Estimates, from a fitted model

Columns: ML-estimated heat of formation [eV/atom]; ML-estimated bulk modulus K [GPa]; ML-estimated total thermal conductivity [W m⁻¹ K⁻¹]; ML-estimated volume per atom V₀ [Å³]; ML-estimated melting temperature [K]
LiBCl4: -1.45 10 1.53 23.2 346
Li3CoP2O8: -2.43 73 2.81 10.39 1168
PrH3Se3: -0.86 27 1.26 19.08 741
rubidium chromium chloride (Rb2CrCl5): -1.86 15 0.88 28.1 904
EuMg2.7B0.48Pd0.3: -0.27 42 4.55 23.8 1004
cesium potassium lanthanum chloride (Cs2KLaCl6): -2.47 16 0.72 37.0 1076
V-Cr compound VCr2: -0.01 220 41.0 12.64 2000
PO2: -2.17 25 5.0 13.53 613
NbGa: -0.39 170 24.1 16.41 1862
VNO: -1.54 120 9.5 11.26 1419
Si3Al: 0.02 90 32.4 18.15 1001
Nd2Nb2SO7: -3.20 140 2.10 14.39 1886
holmium oxide (HoO): -3.12 150 25.2 13.78 2876
Zr3Pd: -0.42 120 9.6 20.6 1568
zirconium vanadium fluoride (ZrV2F8): -3.43 68 2.26 13.63 1343
Tm-Ru compound TmRu2: -0.34 180 14.1 17.22 2123
scandium selenide (ScSe2): -1.54 55 2.59 22.7 1594
thulium ruthenium oxide (TmRuO3): -2.55 190 3.86 11.30 1956
TlH (Fm-3m): 0.23 21 22.1 18.78 388
Sr2MoO5: -2.81 70 1.86 14.79 1706
sodium zinc nitride (NaZnN): -0.23 80 7.1 12.94 1212
Sr4Mg2CdH14: -0.42 42 2.72 12.26 989
Sc2Ge2O7: -2.87 160 7.2 12.13 1873
orthorhombic Zn-Pb compound Zn3Pb (Pmmn): 0.03 51 34.8 19.11 520